# Predictions of a model fitted to DFT for real and hypothetical materials (not calculations)

AlAsP (37.5% P)/In$_{0.5}$Al$_{0.5}$As$_{0.0625}$P$_{0.9375}$ heterojunction, strained to InP (001)
functional: ML-HSE06 + SOC
remark: this method failed a lab check
electron barrier from the first layer into the second: 0.19 eV

Al$_{0.125}$Ga$_{0.875}$As$_{0.625}$Sb$_{0.375}$/InAlAs (43.75% In) heterojunction, strained to ZnSe$_{0.4375}$Te$_{0.5625}$ (001)
functional: ML-HSE06 + SOC
remark: this method failed a lab check
electron barrier from the first layer into the second: 0.11 eV

Si/AlAsSb (68.75% Sb) heterojunction, strained to InP (001)
functional: ML-HSE06 + SOC
remark: this method failed a lab check
electron barrier from the first layer into the second: 0.92 eV

Ge/Al0.1875Ga0.8125As on InP(001)
functional: ML-HSE06 + SOC
remark: this method failed a lab check
electron barrier from the first layer into the second: 0.22 eV